Surrogate-model predictions for known or invented materials (not calculations).

ML-r2SCAN predicts that orthorhombic Ag5V in #67 has a ρλ along the most favorable axis of 13.7 ×10⁻¹⁶ Ω m².

ML-r²SCAN+rVV10 with HSE06 band edges gives H_i in cubic AlAs4In3 in #215 (Δμ at the growth limit of lowest defect ΔH_f) (remark: further charges may be stable) an E_f(q = 0, E_F = E_VBM) of 2.25 eV.

ML-r²SCAN+rVV10 shifted to the HSE06 gap predicts that triclinic AgBr8H2Sn in #2 has an optical absorption edge at 1 μm⁻¹ (direct transitions only) of 1.23 eV.

ML-r2SCAN gives hexagonal Al9CaNi2 in #191 a ρλ product along the least favorable axis of 19.7 ×10⁻¹⁶ Ω m².

ML-r²SCAN+U and HSE06 gives tetragonal F4NiRa in #109 a total integrated IR intensity of 1208 km/mol.

ML-r2SCAN predicts that rhombohedral CsSbSeTe in #160 has a vibrational free energy at 1000 K of -576 meV atom⁻¹.

ML-HSE06 predicts that triclinic C10H9I3P2 in #2 has an estimated E_g^dir of 3.22 eV.

ML-r2SCAN gives BaLaPd2P2 in P63/mmc a R at λ = 650 nm of 39.7 %.